Approximate values from a learned model for materials that may not exist:

[ML-DFT-r2SCAN] amorphous Al72B28 oxynitride with 53% N (remark: a learned potential made the glass): zero-frequency dielectric constant = 8
[ML-DFT-r2SCAN] amorphous Ge19Si49As32 (at.%) (remark: a learned potential made the glass): zero-frequency dielectric constant = 16
[ML-DFT-r2SCAN] amorphous Si59Fe41 oxynitride with 10% N (remark: a learned potential made the glass): zero-frequency dielectric constant = 6.9
[ML-DFT-r2SCAN] amorphous Al38Li33Co29 oxide (remark: a learned potential made the glass): zero-frequency dielectric constant = 9
[ML-DFT-r2SCAN] amorphous Si43N33H11Cr13 at 2.728 g/cm³ (remark: a learned potential made the glass): zero-frequency dielectric constant = 12
[ML-DFT-r2SCAN] amorphous Ni56La44 oxide (remark: a learned potential made the glass): zero-frequency dielectric constant = 20
[ML-DFT-r2SCAN] amorphous Hf51Si24Ta18N7 oxide (remark: a learned potential made the glass): zero-frequency dielectric constant = 13
[ML-DFT-r2SCAN] amorphous P0.59Si0.41O1.4N0.6 (remark: a learned potential made the glass): zero-frequency dielectric constant = 5.2